Estimates for ideal, clean interfaces

## film of Al(111) on AuBr(001)
surrogate r²SCAN+rVV10 results
remark: this method failed a lab check: work of separation
work of separation: 0.3 J/m²